Surrogate-model predictions

zircon (ZrSiO4), F_{O}-Be_{i} associate by ML-estimated hybrid DFT (HSE06) (remark: shallow levels aren't counted) -> trap level Et − Ev (+/−) 5.56 eV
zinc-blende ZnS, Mo_{Zn}-F_{i} associate by ML-hybrid DFT (HSE06) (remark: shallow levels aren't counted) -> trap level Et − Ev (+/0) 1.51 eV
w-aluminum nitride, P_{Al}-Na_{i} associate by surrogate hybrid DFT (HSE06) (remark: shallow levels aren't counted) -> trap level Et − Ev (+/−) 4.21 eV
sinoite (disilicon dinitride oxide), Hf_{Si}-N_{O} associate by ML-predicted hybrid DFT (HSE06) (remark: shallow levels aren't counted) -> trap level Et − Ev (−/3−) 6.38 eV
rutile (titanium dioxide), Cu_{Ti}-Mg_{Ti} associate by surrogate hybrid DFT (HSE06) (remark: shallow levels aren't counted) -> trap level Et − Ev (+/0) 0.25 eV
Cu2O (space group Pn-3m), P on O's site next to interstitial N by ML-predicted hybrid DFT (HSE06) (remark: shallow levels aren't counted) -> trap level Et − Ev (0/−) 1.71 eV
cubic scandia (space group No. 206), C_{O}-Ga_{Sc} associate by ML-hybrid DFT (HSE06) (remark: shallow levels aren't counted) -> trap level Et − Ev (2+/0) 3.3 eV
sapphire (aluminum oxide), Na_{Al}-O_{i} associate by surrogate hybrid DFT (HSE06) (remark: shallow levels aren't counted) -> trap level Et − Ev (−/2−) 2.37 eV
α-quartz SiO2 (space group P3221), S on O's site next to interstitial Be by ML-predicted hybrid DFT (HSE06) (remark: shallow levels aren't counted) -> trap level Et − Ev (2+/0) 4.79 eV
α-gallium nitride, Ag_{Ga}-C_{N} associate by ML-estimated hybrid DFT (HSE06) (remark: shallow levels aren't counted) -> trap level Et − Ev (−/2−) 1.76 eV
monoclinic hafnia (space group No. 14), F_{O}-I_{O} associate by estimated hybrid DFT (HSE06) (remark: shallow levels aren't counted) -> trap level Et − Ev (8+/6+) 0.13 eV
rock-salt magnesium oxide, P_{Mg}-Sr_{Mg} associate by surrogate hybrid DFT (HSE06) (remark: shallow levels aren't counted) -> trap level Et − Ev (+/−) 5.19 eV
monoclinic zirconium dioxide (space group No. 14), C_{O}-O_{i} associate by estimated hybrid DFT (HSE06) (remark: shallow levels aren't counted) -> trap level Et − Ev (2−/4−) 3.9 eV
4H-silicon carbide (space group No. 186), Au_{C}-V_{Si} associate by ML-estimated hybrid DFT (HSE06) (remark: shallow levels aren't counted) -> trap level Et − Ev (−/2−) 2.26 eV
tetragonal SrTiO3 (space group I4/mcm), Li on Ti's site next to interstitial O by ML-predicted hybrid DFT (HSE06) (remark: shallow levels aren't counted) -> trap level Et − Ev (−/3−) 1.26 eV
IGZO (InGaZnO4) (space group No. 10), Ag_{Zn}-Sb_{Zn} associate, ordered alloy by estimated hybrid DFT (HSE06) (remark: shallow levels aren't counted) -> trap level Et − Ev (+/0) 2.44 eV
hexagonal lanthana (space group No. 164), Fe_{La}-Sn_{La} associate by ML-predicted hybrid DFT (HSE06) (remark: shallow levels aren't counted) -> trap level Et − Ev (2+/+) 0.9 eV
hafnon (hafnium silicate), La_{Hf}-Na_{i} associate by ML-estimated hybrid DFT (HSE06) (remark: shallow levels aren't counted) -> trap level Et − Ev (+/0) 0.25 eV
ZB gallium arsenide, Ta_{Ga}-Mn_{i} associate by estimated hybrid DFT (HSE06) (remark: shallow levels aren't counted) -> trap level Et − Ev (2+/+) 0.44 eV
ceria (CeO2) (space group Fm-3m), interstitial Be next to interstitial N by ML-estimated hybrid DFT (HSE06) (remark: shallow levels aren't counted) -> trap level Et − Ev (+/−) 3.31 eV
bixbyite In2O3 (space group Ia-3), Hf on In's site next to Mn on In's site by ML-predicted hybrid DFT (HSE06) (remark: shallow levels aren't counted) -> trap level Et − Ev (3+/2+) 0.17 eV
rutile SnO2 (space group P42/mnm), Ta on Sn's site next to interstitial vanadium (V, which isn't a vacancy) by surrogate hybrid DFT (HSE06) (remark: shallow levels aren't counted) -> trap level Et − Ev (+/0) 2.81 eV
diamond cubic Si (space group Fd-3m), Ag on Si's site next to Ge on Si's site by ML-estimated hybrid DFT (HSE06) (remark: shallow levels aren't counted) -> trap level Et − Ev (+/0) 0.19 eV
diamond (carbon), Ti_{C}-C_{i} associate by ML-predicted hybrid DFT (HSE06) (remark: shallow levels aren't counted) -> trap level Et − Ev (0/−) 3.39 eV
tetragonal germania, Sr_{Ge}-V_{Ge} associate by estimated hybrid DFT (HSE06) (remark: shallow levels aren't counted) -> trap level Et − Ev (+/0) 0.54 eV
beta-Ga2O3 (space group C2/m), interstitial Cu next to interstitial H by ML-predicted hybrid DFT (HSE06) (remark: shallow levels aren't counted) -> trap level Et − Ev (2+/0) 3.6 eV
beta-silicon nitride, Ga_{Si}-P_{Si} associate by surrogate hybrid DFT (HSE06) (remark: shallow levels aren't counted) -> trap level Et − Ev (0/2−) 4.54 eV
rhombohedral LaAlO3 (space group R-3c), As on Al's site next to Hf on La's site by ML-hybrid DFT (HSE06) (remark: shallow levels aren't counted) -> trap level Et − Ev (+/−) 4.54 eV
CuAu-I ordered In0.5Ga0.5As, Li_{In}-V_{In} associate, ordered alloy by surrogate hybrid DFT (HSE06) (remark: shallow levels aren't counted) -> trap level Et − Ev (0/−) 0.22 eV
wurtzite zinc oxide (space group No. 186), Cr_{i}-Li_{i} associate by ML-estimated hybrid DFT (HSE06) (remark: shallow levels aren't counted) -> trap level Et − Ev (2+/+) 1.8 eV
cubic Y2O3 (space group Ia-3), Mo on Y's site next to interstitial H by surrogate hybrid DFT (HSE06) (remark: shallow levels aren't counted) -> trap level Et − Ev (−/2−) 5.28 eV
BN (space group F-43m), Ga on N's site next to Si on B's site by ML-hybrid DFT (HSE06) (remark: shallow levels aren't counted) -> trap level Et − Ev (3+/2+) 0.26 eV